Within ML-r2SCAN, Tm4Mg3Al in R-3m is found to have a modulus of rigidity (G) of 33.2 GPa.

Within ML-r2SCAN, Ca2SiN2 in Cmce is found to have a modulus of rigidity (G) of 53 GPa.

SrMn₃Ti₄O₁₂ in Im3̄ was studied in ML-r2SCAN, where its modulus of rigidity (G) equals 113 GPa.

Within ML-r²SCAN+rVV10, La₄TaPb₂SeN₃ in R3̄m is found to have a modulus of rigidity (G) of 38.0 GPa.

CsK₂LaSb₂O₆ in P3̄m1 was studied in ML-r²SCAN+rVV10, where its modulus of rigidity (G) equals 21.6 GPa.

Mg4Be2SiN2 in P-6m2 was studied in ML-r2SCAN, where its modulus of rigidity (G) equals 67 GPa.

PbAu₂O₄ in I4₁/a was studied in ML-r²SCAN+U, where its modulus of rigidity (G) equals 40.1 GPa.

Within ML-r2SCAN, Si₆Sn₉Ge₅Te₂₀ in Cm is found to have a modulus of rigidity (G) of 18.2 GPa.

Within ML-r2SCAN, V4C2O in C2/m is found to have a modulus of rigidity (G) of 139 GPa.

Zr₃Sc₃GeBiRu₈ in Im3̄m was studied in ML-r²SCAN+rVV10, where its modulus of rigidity (G) equals 96 GPa.

Hf₁₅WC₆S₆N₁₉ in Cmmm was studied in ML-r2SCAN, where its modulus of rigidity (G) equals 84 GPa.

In₃MoO₇ in P2₁ was studied in ML-r²SCAN+U, where its modulus of rigidity (G) equals 70 GPa.

In₃B₄ in P1̄ was studied in ML-r2SCAN, where its modulus of rigidity (G) equals 29.9 GPa.

Sr₃Pd₂ in P6₃/mmc was studied in ML-r2SCAN, where its modulus of rigidity (G) equals 14.1 GPa.

Within ML-r²SCAN+U, Ir2MoO6 in P42/mnm is found to have a modulus of rigidity (G) of 93 GPa.

Al4Ga6Ni7Rh5 in P4/mmm was studied in ML-r2SCAN, where its modulus of rigidity (G) equals 77 GPa.